Estimates for ideal, clean interfaces

At the ML-estimated r2SCAN+rVV10 level, a hexagonal AlN (10$\bar{1}$0)/rhombohedral RbLuS$_{2}$ (10$\bar{1}$1) junction shows an interface separation energy of 0.7 J m⁻².
According to ML-estimated r2SCAN+rVV10, an orthorhombic IrGe (101)/rhombohedral KNdTe$_{2}$ (10$\bar{1}$1) junction (remark: this method failed a lab check: work of separation) has an interface separation energy of 1 J m⁻².